Properties predicted by machine learning (not first-principles results).

Calculations on VCrMn₂(100) surface (P4/mmm, #123) with an ML model of the study of adsorption in HSE06+D4 (starting from r2SCAN+rVV10's structures) yield a CO adsorption energy (HSE06+D4) of -2.38 eV.
With an ML model of the study of adsorption in HSE06+D4 (starting from r2SCAN's structures), we obtain for WNi₂(110) surface (Immm, #71) a carbon adsorption energy E_ads at the HSE06-D4 level of 1.85 eV.
With ML-r²SCAN, we obtain for Mg₂PdSn(100) surface (P4/mmm, #123) an energy of adsorption of NH₃ (r²SCAN meta-GGA) of -0.81 eV.
With ML-RPBE, we obtain for the (010) surface of Ca5Ir2La4 (Pbam) an oxygen adsorption energy calculated with the RPBE functional of -2.88 eV.
Calculations on the (210) surface of HfNiPtIn (F-43m) with ML-BEEF-vdW, on RPBE's structures yield an E_ads(O) from BEEF-vdW of -1.62 eV.
With ML-RPBE, we obtain for NbFe(321) surface (C2, #5) an oxygen adsorption energy calculated with the RPBE functional of -2.13 eV.
With ML-r²SCAN, we obtain for the (11-20) surface of Y6CuTe2 (P-62m) a r²SCAN adsorption energy of H of -1.23 eV.
Calculations on Zr₁₉Si₂₀(010) surface (P2/c, #13) with ML-RPBE yield an adsorption energy of NH₂ calculated with the RPBE functional of -0.75 eV.
With an ML model of the study of adsorption in HSE06 (starting from r2SCAN+rVV10's structures), we obtain for HfTi₃Se₂(021) surface (C2, #5) an E_ads(O) from HSE06 of -3.23 eV.
With ML-RPBE, we obtain for BaCa₂Ni₄(101̄2) surface (P6₃/mmc, #194) an adsorption energy of CO calculated with the RPBE functional of -1.74 eV.
With ML-r²SCAN, we obtain for ScTi₃N₄(112) surface (C2/m, #12) a r²SCAN adsorption energy of H of 0.04 eV.
Calculations on In₁₅GaN₁₆(100) surface (I4̄3m, #217) with ML-RPBE yield a hydrogen adsorption energy calculated with the RPBE functional of -1.14 eV.